Output of a DFT surrogate (not first-principles results).

With ML-HSE06 hybrid DFT, we obtain for HgW2Se2S2(101) surface [Pm] (from the bulk band edges) an ionisation energy of 5.24 eV.

With ML-HSE06 hybrid DFT, we obtain for amorphous Si25.1Ta7.6Al1.7O53.8N11.8 (remark: a learned potential made the glass) an estimated bandgap energy with band tails included of 3.70 eV.

Calculations on SrLa2Ta2N6(111) surface [I4/mmm] with ML-r2SCAN meta-GGA yield an ionisation energy of 3.38 eV.

With ML-r2SCAN+rVV10 with HSE06 band edges, we obtain for P2_13 PdGa(100) deposited on P-3m1 La2O2Se(01-11) (remark: this method failed a lab check) a Schottky barrier Φn of 1.51 eV.

With ML-r2SCAN meta-GGA, we obtain for a HfLu gate electrode on amorphous SiO2 (remark: a learned potential made the glass; this method failed a lab check) an effective metal work function of 3.34 eV.

With ML-r2SCAN with HSE06 band edges, we obtain for C on N's site in Zn2Si2NP3 [C2] (remark: further charges may be stable) an ε(0/-) − Ev of 0.41 eV.

Calculations on LiAuCl4 [P21/c] with ML-HSE06 hybrid DFT yield an estimated band gap Eg of 2.71 eV.

With ML-r2SCAN meta-GGA, we obtain for In and La on each other's sites in La8In2Bi [C2/m] (charge: 0) a defect formation energy E_form of a closely spaced antisite pair of 0.84 eV.